MoSeS [P-3m1], Br on S's site; ML-HSE (remark: further charges may be stable); transition level ε(+/0) measured from the VBM 0.9 eV
orthorhombic AgKTe [Pnma], iron atom occupying a potassium lattice site (FeK); ML-r2SCAN+rVV10 with HSE06 band edges (remark: further charges may be stable); transition level ε(+/0) measured from the VBM 0.6 eV
trigonal ZnC<sub>2</sub>O<sub>4</sub>·4H<sub>2</sub>O [P3<sub>1</sub>21], titanium atom occupying an oxygen lattice site (TiO); ML-r2SCAN with HSE06 band edges (remark: further charges may be stable); transition level ε(+/0) measured from the VBM 3.5 eV
monoclinic LaO<sub>4</sub>V, interstitial hydrogen (H<sub>i</sub>); ML-r2SCAN with HSE06 band edges (remark: further charges may be stable); transition level ε(+/0) measured from the VBM 3.6 eV
cubic Au<sub>3</sub>Bi<sub>4</sub>Sm<sub>3</sub> [I-43d], tellurium atom occupying a bismuth lattice site (TeBi); ML-HSE (remark: further charges may be stable; 4f levels left out); transition level ε(+/0) measured from the VBM 0.8 eV
orthorhombic AsMg [Pbca], magnesium-on-arsenic antisite defect (MgAs); ML-HSE (remark: further charges may be stable); transition level ε(+/0) measured from the VBM 0.9 eV
orthorhombic CaGeMg [Pnma], holmium atom occupying a calcium lattice site (HoCa); ML-r2SCAN with HSE06 band edges (remark: further charges may be stable; 4f levels left out); transition level ε(+/0) measured from the VBM 0.3 eV
chalcopyrite-type CuN<sub>2</sub>P, nickel atom occupying a copper lattice site (NiCu); ML-HSE (remark: further charges may be stable); transition level ε(+/0) measured from the VBM 1.4 eV
Ca2Zn3CdAsP3 [Cm], Zn on P's site; ML-DD-RSH-CAM (remark: further charges may be stable); transition level ε(+/0) measured from the VBM 0.5 eV
tetragonal PbS<sub>3</sub> [P-42<sub>1</sub>m], chlorine atom occupying a sulfur lattice site (ClS); ML-HSE (remark: further charges may be stable); transition level ε(+/0) measured from the VBM 0.5 eV
La2W3O12 [Ia-3d], Cl on O's site; ML-HSE (remark: further charges may be stable); transition level ε(+/0) measured from the VBM 4.1 eV
Li3CrH2O2 [Cmmm], Li vacancy; ML-r2SCAN with HSE06 band edges (remark: further charges may be stable); transition level ε(+/0) measured from the VBM 0.8 eV
monoclinic Ga<sub>4</sub>O<sub>8</sub>Ti [C2/m], titanium self-interstitial (Ti<sub>i</sub>); ML-HSE (remark: further charges may be stable); transition level ε(+/0) measured from the VBM 4.1 eV
wurtzite-stannite CdCu<sub>2</sub>S<sub>4</sub>Si, indium atom occupying a cadmium lattice site (InCd); ML-DD-RSH-CAM (remark: further charges may be stable); transition level ε(+/0) measured from the VBM 2.1 eV
tetragonal AlGaSe<sub>4</sub>Zn [I-4], selenium-on-gallium antisite defect (SeGa); ML-r2SCAN+rVV10 with HSE06 band edges (remark: further charges may be stable); transition level ε(+/0) measured from the VBM 1.0 eV
NaPbB5O9 [P21/c], Bi on Pb's site; ML-HSE (remark: further charges may be stable); transition level ε(+/0) measured from the VBM 4.0 eV
monoclinic Ni<sub>2</sub>O<sub>5</sub>Sn [C2/m], nickel-on-tin antisite defect (NiSn); ML-r2SCAN with HSE06 band edges (remark: further charges may be stable); transition level ε(+/0) measured from the VBM 0.6 eV
trigonal Ga<sub>5</sub>La<sub>3</sub>O<sub>14</sub>Zr [P321], gallium-on-lanthanum antisite defect (GaLa); ML-HSE (remark: further charges may be stable); transition level ε(+/0) measured from the VBM 1.1 eV
rhombohedral BInO<sub>3</sub> [R-3c], zinc atom occupying an oxygen lattice site (ZnO); ML-HSE (remark: further charges may be stable); transition level ε(+/0) measured from the VBM 3.5 eV
rhombohedral I<sub>3</sub>Sb [R-3], tellurium atom occupying an antimony lattice site (TeSb); ML-r2SCAN+rVV10 with HSE06 band edges (remark: further charges may be stable); transition level ε(+/0) measured from the VBM 1.2 eV
tetragonal AgAlCd<sub>2</sub>O<sub>4</sub> [I-42m], thulium atom occupying a cadmium lattice site (TmCd); ML-DD-RSH-CAM (remark: further charges may be stable; 4f levels left out); transition level ε(+/0) measured from the VBM 2.2 eV
Ba4Nb2O9 [Imm2], F on O's site; ML-r2SCAN with HSE06 band edges (remark: further charges may be stable); transition level ε(+/0) measured from the VBM 3.8 eV
tetragonal ordered Zn<sub>0.5</sub>Hg<sub>0.5</sub>S [P-4m2], mercury self-interstitial (Hg<sub>i</sub>); ML-r2SCAN+rVV10 with HSE06 band edges (remark: further charges may be stable); transition level ε(+/0) measured from the VBM 1.5 eV
ScN [P63/mmc], interstitial N; ML-HSE (remark: further charges may be stable); transition level ε(+/0) measured from the VBM 0.5 eV